Learned estimates of DFT results for known or invented materials (not simulated directly).

ML-r2SCAN meta-GGA gives Ag$_{2}$Ga$_{2}$Se$_{3}$Te in No. 5 (remark: without LO-TO splitting) a top zone-centre optical mode of 240 cm⁻¹. ML-r2SCAN meta-GGA gives NbO$_{2}$TlY in No. 143 (remark: without LO-TO splitting) a top zone-centre optical mode of 561 cm⁻¹. ML-r2SCAN meta-GGA predicts that Nd5W2O12 in C2/m (remark: without LO-TO splitting) has a top zone-centre optical mode of 774 cm⁻¹. ML-r2SCAN meta-GGA gives B$_{2}$BaO$_{7}$Sc$_{2}$ in No. 3 (remark: without LO-TO splitting) a top zone-centre optical mode of 1350 cm⁻¹. ML-r2SCAN+rVV10 predicts that CsKSb$_{2}$Sr$_{2}$ in No. 1 (remark: without LO-TO splitting) has a top zone-centre optical mode of 148 cm⁻¹. ML-r2SCAN+D4 predicts that Ba$_{3}$O$_{6}$W in No. 150 (remark: without LO-TO splitting) has a top zone-centre optical mode of 780 cm⁻¹. ML-r2SCAN meta-GGA predicts that Er$_{3}$O$_{32}$Ta$_{3}$Zn$_{16}$ in No. 215 (remark: without LO-TO splitting) has a top zone-centre optical mode of 784 cm⁻¹. ML-r2SCAN+U predicts that Be$_{2}$Ca$_{6}$Cd$_{8}$Cr$_{3}$Ga$_{3}$O$_{25}$ in No. 46 (remark: without LO-TO splitting) has a top zone-centre optical mode of 836 cm⁻¹. ML-r2SCAN meta-GGA predicts that CaFe$_{2}$Hf$_{2}$ in No. 139 (remark: without LO-TO splitting) has a top zone-centre optical mode of 242 cm⁻¹. ML-r2SCAN+rVV10 predicts that Ga$_{2}$SSe$_{2}$ in No. 10 (remark: without LO-TO splitting) has a top zone-centre optical mode of 386 cm⁻¹. ML-r2SCAN meta-GGA predicts that KAu11Ga20 in P-3m1 (remark: without LO-TO splitting) has a top zone-centre optical mode of 201 cm⁻¹. ML-r2SCAN meta-GGA gives kesterite BeCu$_{2}$Se$_{4}$Sn (remark: without LO-TO splitting) a top zone-centre optical mode of 466 cm⁻¹. ML-r2SCAN+rVV10 predicts that AgGe$_{2}$SbTe$_{4}$ in No. 160 (remark: without LO-TO splitting) has a top zone-centre optical mode of 173 cm⁻¹. ML-HSE06 hybrid DFT gives Er$_{2}$O$_{5}$Si in No. 15 (remark: without LO-TO splitting) a top zone-centre optical mode of 1015 cm⁻¹. ML-r2SCAN meta-GGA predicts that CrMn$_{2}$NaSe$_{6}$ in No. 146 (remark: without LO-TO splitting) has a top zone-centre optical mode of 257 cm⁻¹. ML-r2SCAN meta-GGA predicts that CaIrO$_{6}$Pd in No. 163 (remark: without LO-TO splitting) has a top zone-centre optical mode of 688 cm⁻¹. ML-r2SCAN meta-GGA predicts that Ca3MoO6 in R-3 (remark: without LO-TO splitting) has a top zone-centre optical mode of 780 cm⁻¹. ML-r2SCAN+rVV10 gives InNaTe$_{2}$ in No. 115 (remark: without LO-TO splitting) a top zone-centre optical mode of 199 cm⁻¹. ML-r2SCAN+rVV10 predicts that Cl$_{3}$Re in No. 12 (remark: without LO-TO splitting) has a top zone-centre optical mode of 382 cm⁻¹. ML-r2SCAN meta-GGA predicts that O$_{3}$PbRb$_{2}$ in No. 36 (remark: without LO-TO splitting) has a top zone-centre optical mode of 595 cm⁻¹. ML-r2SCAN meta-GGA gives Pt8CSi7 in P-1 (remark: without LO-TO splitting) a top zone-centre optical mode of 588 cm⁻¹. ML-r2SCAN meta-GGA gives CuPd$_{8}$ in No. 198 (remark: without LO-TO splitting) a top zone-centre optical mode of 226 cm⁻¹. ML-r2SCAN+rVV10 gives HgCdS2 in I-42d (remark: without LO-TO splitting) a top zone-centre optical mode of 294 cm⁻¹. ML-r2SCAN+rVV10 predicts that C$_{14}$H$_{16}$CuN$_{6}$S$_{2}$ in No. 36 (remark: without LO-TO splitting) has a top zone-centre optical mode of 3512 cm⁻¹. ML-r2SCAN meta-GGA gives Bi$_{3}$Co$_{3}$O$_{11}$ in No. 1 (remark: without LO-TO splitting) a top zone-centre optical mode of 661 cm⁻¹. ML-HSE06 hybrid DFT gives Hg$_{3}$I$_{8}$Na$_{2}$ in No. 166 (remark: without LO-TO splitting) a top zone-centre optical mode of 171 cm⁻¹. ML-B3LYP predicts that As$_{6}$In$_{4}$Mn$_{2}$Sr$_{2}$Zn in No. 194 (remark: without LO-TO splitting) has a top zone-centre optical mode of 243 cm⁻¹. ML-HSEsol gives KZn2InTe4 in I-42m (remark: without LO-TO splitting) a top zone-centre optical mode of 196 cm⁻¹. ML-r2SCAN+rVV10 predicts that Cu$_{6}$GeMoS$_{8}$ in No. 216 (remark: without LO-TO splitting) has a top zone-centre optical mode of 443 cm⁻¹. ML-r2SCAN meta-GGA gives Li$_{3}$NaO$_{6}$Ti$_{2}$ in No. 12 (remark: without LO-TO splitting) a top zone-centre optical mode of 689 cm⁻¹. ML-r2SCAN0 predicts that Al$_{2}$LuO$_{6}$Y in No. 2 (remark: without LO-TO splitting) has a top zone-centre optical mode of 812 cm⁻¹. ML-r2SCAN meta-GGA gives Bi8TiF6 in Pmmn (remark: without LO-TO splitting) a top zone-centre optical mode of 388 cm⁻¹.